Surrogate-model predictions

wurtzite GaN, Ge on Ga's site next to Te on N's site
functional: estimated HSE06
binding energy of the +2 complex: -0.57 eV

monoclinic HfO2, complex of a tellurium atom occupying an oxygen site and an extra, interstitial fluorine atom
functional: ML-predicted HSE06
binding energy (positive if they attract) (Te_O(+6) + F_i(0) → Te_O–F_i(+6)): 1.69 eV

diamond cubic Si, As in place of one Si atom next to Pd in place of one Si atom
functional: ML-predicted HSE06
reaction energy gain for As_Si(+1) + Pd_Si(0) → As_Si–Pd_Si(+1): 0.46 eV

4H-SiC, one N atom in place of a host Si atom in the first coordination shell of Ti occupying one Si site
functional: ML-predicted HSE06
pair binding energy (N_Si(0) + Ti_Si(0) → N_Si–Ti_Si(0)): 0.45 eV

beta-Si3N4, nearest-neighbour configuration of Zr at a site normally held by Si and Sr on the Si sublattice
functional: ML-estimated HSE06
binding energy associated with Sr_Si(0) + Zr_Si(0) → Sr_Si–Zr_Si(0): 0.65 eV

bulk 2H-MoS2, Ga on Mo's site next to interstitial Cr
functional: estimated HSE06
neutral binding energy: 3.58 eV

α-Al2O3, nearest-neighbor pair of a V_O vacancy and Sn at an Al site
functional: ML-predicted HSE06
energy lowering upon pairing, Sn_Al(+1) + v_O(0) → Sn_Al–v_O(+1): 2.04 eV

monoclinic ZrO2, extra, interstitial H atom beside In substituting for Zr
functional: ML-predicted HSE06
binding energy (positive if they attract) (In_Zr(-1) + H_i(+1) → In_Zr–H_i(0)): 0.46 eV